These calculated values have been blurred a little, so none is exact.

Q: What is the approximate r2SCAN+rVV10 with HSE06 band edges E_v(bottom layer) - E_v(top layer) for ZrNI on ZrSSe (remark: this method failed a lab check: barrier for holes)? A: -0.6 eV.
The approximate r2SCAN+rVV10 with HSE06 band edges data give the E_v(bottom layer) - E_v(top layer) for the WS2/HfS3 vdW heterojunction (remark: this method failed a lab check: barrier for holes) as about -1.0 eV.
Question: For the Al-Y pair (Al_Si–Y_Zr) in zircon (ZrSiO4), what is the association energy for neutral pair from neutral constituents (positive = bound) in approximate HSE06? Answer: about -0.06 eV.
When the Pt-C pair (Pt_Si–C_i) in diamond cubic Si (remark: Pt_Si–C_i can rearrange into a lower defect) is treated with approximate HSE06, the association energy for n-type limit, E_F = E_c (positive = bound) is about 1.88 eV.
In this work, the metastable (4+/3+) charge transition level above the VBM for the C-Si pair (C_O–Si_Hf) in HfZrO4 (Pc, ordered alloy structure) at the approximate r²SCAN level is 2.10 eV.
Based on approximate r2SCAN+rVV10 with HSE06 band edges, the E_v(bottom layer) - E_v(top layer) for the MoTeSe/WSSe vdW heterojunction (remark: this method failed a lab check: barrier for holes) is estimated at about 0.29 eV.
Evaluating the transfer energy from bulk Si to bulk Si0.75Ge0.25 for Be replacing Ge or Si at the interface between Si0.75Ge0.25 and the Si(001) substrate (1.69 × 10¹⁴ atoms per square centimeter) (remark: the alloy is an ordered stand-in) with approximate HSE06 gives -0.25 eV.
Approximate HSE06 with spin–orbit coupling | the AlAs1−xSbx (x = 0.125)/AlxGa1−xAs (x = 0.8125) interface (substrate: AlAs(001)) | E_v(first layer) - E_v(second layer) | about 0.22 eV
The predicted migration barrier for 3D percolation for Zn migration by the vacancy mechanism in W (Im-3m, bcc, on W's site, paired with a vacancy of W), using approximate r²SCAN, is 1.90 eV.
For a system consisting of the vacancy-H pair (V_Hf–H_i) in HfO2 (Pca21) (remark: v_Hf–H_i(-5) may not be converged; v_Hf(-4) may not be converged; v_Hf can rearrange into a lower defect), the approximate HSE06 association energy for n-type limit, E_F = E_c (positive = bound) is -0.15 eV.
Going by approximate r2SCAN+rVV10 with HSE06 band edges, the E_c(top layer) - E_c(bottom layer) for CaFI on HfS2 should be about 3.2 eV.
Approximate r²SCAN diffusivity activation energy E_A for Ag migration by the vacancy mechanism in Ta (Im-3m, bcc, on Ta's site, paired with a vacancy of Ta): about 3.82 eV.
The predicted interface segregation energy with respect to a bulk-like site in In0.5Ga0.5P for B replacing Al, Ga or In at the interface of In0.5Al0.5P grown on (001) In0.5Ga0.5P (1.55 × 10¹⁴ atoms per square centimeter), using approximate r²SCAN, is about -0.02 eV.
The association energy for p-type limit, E_F = E_v (positive = bound) obtained with approximate HSE06 for B on Si's site next to a vacancy of Si in 4H-SiC (P63mc) (remark: B_Si–v_Si(0) can rearrange into a lower defect; B_Si–v_Si can rearrange into a lower defect; v_Si can rearrange into a lower defect) is 1.19 eV.
For a system consisting of F on O's site next to interstitial H in α-quartz GeO2 (P3121), the approximate PBE0 association energy for F_O[-] + H_i[+] → (F_O-H_i)[0] (positive = bound) is 1.2 eV.
Q: What is the approximate HSE06 metastable (0/-) charge transition level below the CBM for the Ge-Mg pair (Ge_Zr–Mg_Zr) in m-ZrO2 (remark: the host may rearrange around Ge_Zr–Mg_Zr(0))? A: about 3.1 eV.
For H_i at the Si0.5Ge0.5/Ge(001) heterointerface (0.78 × 10¹⁴ atoms per square centimeter) (remark: the alloy is an ordered stand-in), the approximate r²SCAN interface segregation energy with respect to a bulk-like site in Si0.5Ge0.5 is about 0.11 eV.
